Machine-learning estimates, not calculations

At the surrogate HSE06 hybrid DFT level, Be on Si's site next to interstitial Co in 4H-SiC (P63mc) (remark: shallow levels aren't counted) shows an acceptor ionization energy (−/0) of 1.59 eV. At the ML-estimated HSE06 hybrid DFT level, the F-In pair (F_i–In_Al) in theta-Al2O3 (remark: shallow levels aren't counted) shows a (0/+) defect level above the top of the valence band of 0.54 eV. At the estimated HSE06 hybrid DFT level, the Cr-O pair (Cr_i–O_Hf) in ferroelectric orthorhombic HfO2 (remark: shallow levels aren't counted) shows a (6−/5−) defect level above the top of the valence band of 5.84 eV. At the ML-HSE06 hybrid DFT level, interstitial Si next to interstitial vanadium (V, which isn't a vacancy) in diamond cubic Si (Fd-3m) (remark: shallow levels aren't counted) shows an acceptor ionization energy (−/0) of 1.1 eV. At the surrogate HSE06 hybrid DFT level, B on Hf's site next to Fe on Zr's site in HfZrO4 (Pc) (an ordered alloy) shows a complex binding energy (neutral pair from neutral constituents, isolated defects minus complex) of 0.62 eV. According to surrogate r2SCAN meta-GGA, migration of the Pt interstitial in AlN (charge state +1) has a migration barrier of 1.1 eV. According to surrogate r2SCAN meta-GGA, migration of the Be interstitial in zinc blende BAs (charge state +2) has a migration barrier of 1.01 eV. According to ML-estimated HSE06 hybrid DFT, vanadium at an interstitial site adjacent to a Sr-on-La substitution in hexagonal La2O3 (remark: shallow levels aren't counted) has a (2+/3+) defect level above the top of the valence band of 1.24 eV.